Surrogate-model predictions

According to estimated r2SCAN+rVV10, Ti2AlC(0001)/rhenium(10-10) has a work of separation of 5.54 J/m².

According to estimated r2SCAN+rVV10, silver(110)/sodium bifluoride (01-12) (remark: this method failed a lab check: work of separation) has a work of separation of 0.34 J/m².

At the estimated r2SCAN+rVV10 level, PaIr3(100)/SiGe(110) (remark: this method failed a lab check: work of separation) shows a work of separation of 4.85 J/m².

According to estimated r2SCAN+rVV10, Ru(0001) on V2C(110) (ζ-Fe2N structure) (remark: this method has passed no lab check, and failed one on pairs that react) has a work of separation of 5.24 J/m².

According to estimated r2SCAN+rVV10, Be(0001) on SiO2(0001) (quartz structure) (remark: this method failed a lab check: a work of adhesion's change between two substrates) has a work of separation of 0.15 J/m².

According to estimated r2SCAN+rVV10, Ru(0001) on Ti-ended Ti2SC(0001) (211 MAX structure) (remark: this method has passed no lab check, and failed one on pairs that react) has a work of separation of 5.33 J/m².

According to estimated r2SCAN+rVV10, VRh3(110)/indium disilicate (110) (remark: this method failed a lab check: work of separation) has a work of separation of 2.14 J/m².

At the estimated r2SCAN+rVV10 level, chromium nitride (100)/tetragonal barium titanate (110) shows a work of separation of 1.34 J/m².

According to estimated r2SCAN+rVV10, HoAuSn(110)/InGaAs2(112) [zincblende (110)] has a work of separation of 1.46 J/m².

At the estimated r2SCAN+rVV10 level, P21/m NbSe3(001) on P6222 NbGe2(10-10) shows a work of separation of 1.59 J/m².

At the estimated r2SCAN+rVV10 level, YZn(111)/ZrRh3(111) shows a work of separation of 3.61 J/m².

At the estimated r2SCAN+rVV10 level, AlInAs2(001) [zincblende (100)]/magnesium silicon arsenide (001) shows a work of separation of 1.32 J/m².